Within ML-r2SCAN, quasi-harmonic to first order, Zr3AlIr8 (P6/mmm) is found to have an αV/3 at 300 K (r2SCAN) of 7 10⁻⁶/K.
Within ML-HSE, PbNa2BiO4 (C2/m) is found to have an estimated band gap Eg of 0.2 eV.
Ag on Se's site in SrYAgSeS2 (Cmcm) was studied in ML-r2SCAN+rVV10 with HSE06 band edges (remark: further charges may be stable), where its (0/-1) defect level above the top of the valence band equals 1.7 eV.
Within ML-r2SCAN+rVV10 with HSE06 band edges, the orthorhombic SnS(100)/tetragonal SnO2(110) heterojunction, coincidence cell 4 is found to have a valence band offset (SnS relative to SnO2) of 3.1 eV.
Within ML-r²SCAN, the (10-14) surface plane of boron subarsenide (B6As) (R-3m) is found to have an E_vac − E_VBM of 5.7 eV.
ScB2 in contact with BP(110) was studied in ML-r²SCAN, where its interface energy equals 1.9 J/m^2.
The (100) surface plane of Y3LiGe (Pm-3m) was studied in ML-r²SCAN, where its surface energy γ equals 0.9 J/m^2.
Neutral V_Te in BiInSn6Te8 (Pm) (tellurium chemical potential at its upper limit) was studied in ML-r2SCAN+rVV10, where its formation energy E_f equals 1.9 eV.
Tl2FeV2O6 (C2/m) was studied in ML-r2SCAN+U, where its me* equals 1.8 m_0.
Within ML-r²SCAN, MoTa in contact with a-Al2O3, interfacial oxygen 7 nm⁻² (remark: a learned potential made the glass) is found to have an unrelaxed Wad of 2.0 J/m^2.
The (11-20) surface of Sr4SnO6 (R-3c) was studied in ML-r²SCAN, where its energy of oxygen adsorption with the regularized-restored SCAN (r²SCAN) functional equals 2.2 eV.
amorphous As66Sr34 oxide was studied in an ML model of a learned potential, where its specific mass equals 4.0 g/cm3.
Within ML-r²SCAN, CaZn2BeO4 (I-42m) is found to have an ion-clamped dielectric constant of 3.7.
rock-salt MgO(100)/trigonal La2O3(0001) was studied in ML-r2SCAN+rVV10 (remark: this method failed a lab check), where its work of separation (WoS) equals 0.7 J/m^2.
Within ML-r2SCAN+rVV10 with HSE06 band edges, a rhombohedral Ti2O3(11-20)/hexagonal Al5C3N(0001) Schottky contact (remark: this method failed a lab check) is found to have a Schottky barrier Φn of 0.6 eV.
Within ML-r2SCAN+rVV10, Pd(001) on C(001) (diamond structure) (remark: this method failed a lab check) is found to have an interfacial cleavage energy of 3.6 J/m^2.
Within ML-r2SCAN with HSE06 band edges, In_Ge in dicalcium germanate (Ca2GeO4) (P21/c) (optimal growth conditions for forming the defect) (remark: further charges may be stable) is found to have a formation energy ΔEf with the Fermi level at the center of the bandgap of 1.3 eV.
A dilute Ga solute in Mg (I-43m) was studied in ML-r²SCAN, where its ΔH_sol (elemental solute reference) equals -0.2 eV.
Sc2MoO5 (C2/m) was studied in ML-r2SCAN+U, where its ΔHf equals -3.1 eV/atom.
Within ML-r2SCAN+D3, Ge0.38Si0.25Se0.37 glass (remark: a learned potential made the glass) is found to have a formation energy per atom (ΔEf) of -0.1 eV/atom.
Within ML-r2SCAN+rVV10, CsK8Na3Ga2Sb2 (Cm) is found to have a ΔHf of -0.3 eV/atom.
Within ML-HSE, N_O in zirconium(IV) silicate (ZrSiO4) (I41/a) (remark: further charges may be stable) is found to have a (+1/0) defect level above the top of the valence band of 1.4 eV.
Within ML-r²SCAN, the (0001) surface plane of discandium carbide (Sc2C) (R-3m) is found to have a work function φ of 4.1 eV.
Within ML-r²SCAN, La2Y2Ag2O7 (Immm) is found to have a static k value of 15.
Within ML-HSE, Al3ScC4 (Pmn21) is found to have an estimated band gap Eg of 1.3 eV.
ErCdW2O8 (P-1) was studied in ML-r²SCAN, where its ion-clamped dielectric constant equals 4.8.
Within ML-r²SCAN, the (0001) surface plane of Sc8As4PS3 (R-3m) is found to have a work function φ of 4.5 eV.
Within ML-r²SCAN, Be5Au on Ge(110) is found to have an interface energy of 1.0 J/m^2.
GaAs0.3125P0.6875/In0.125Ga0.875P on InP(001) was studied in ML-HSE06 + spin-orbit coupling (remark: this method failed a lab check), where its conduction band offset (In0.125Ga0.875P relative to GaAs0.3125P0.6875) equals 0.0 eV.
Within ML-r2SCAN+D3, Ga0.11As0.52S0.37 glass (remark: a learned potential made the glass) is found to have a formation energy per atom (ΔEf) of -0.1 eV/atom.
La4Si2PO8Cl (P21/m) was studied in ML-r²SCAN, where its shear modulus μ equals 45 GPa.
Within ML-r²SCAN, a neutral Li vacancy in Na2LiP (P63/mmc) (Li-rich) is found to have a formation energy E_f of 1.9 eV.